Machine-learning estimates, not calculations

compound, method, remark, work per unit area to separate the interface into two free surfaces [J/m²]
Re(0001) [P63/mmc] on a Ta3AlC2(0001) [P63/mmc] substrate, estimated r2SCAN+rVV10, -, 5.61
ScPt(110) [Pm-3m] on a CaF2(110) [Fm-3m] substrate, estimated r2SCAN+rVV10, this method failed a lab check: work of separation, 0.99
Fm-3m BaSe(100) on Fm-3m Na2Se(110), estimated r2SCAN+rVV10, -, 0.64
HfB2(10-11) [P6/mmm] on a CoO(100) [Fm-3m] substrate, estimated r2SCAN+rVV10, this method failed a lab check: work of separation, 1.84
NbSi2(10-10) [P6222] on a Mo3Ge(100) [Pm-3n] substrate, estimated r2SCAN+rVV10, -, 4.75
Y5Si3(10-10) [P63/mcm] on a TaB2(10-11) [P6/mmm] substrate, estimated r2SCAN+rVV10, -, 3.23
YGe3(001) [Cmcm] on a Pb(111) [Fm-3m] substrate, estimated r2SCAN+rVV10, -, 1.14
NbGa3(001) [I4/mmm] on a GeAsSe(001) [Pnna] substrate, estimated r2SCAN+rVV10, this method failed a lab check: work of separation, 1.05